A fitted model's guesses for possibly hypothetical materials

Q: What does ML-DFT-r2SCAN give for ZnW$_2$C (No. 160)?
A: The color coordinate L* is 76.

Q: What does ML-DFT-r2SCAN give for AlV$_3$Ti$_4$ (No. 123)?
A: The color coordinate L* is 76.

Task: estimate the ML-DFT-r2SCAN result for MoTiC$_2$ (No. 166).
Answer: color coordinate L* 73

Task: estimate the ML-DFT-r2SCAN result for Ni$_2$Mn$_2$Ta$_4$LaBa (No. 119).
Answer: color coordinate L* 78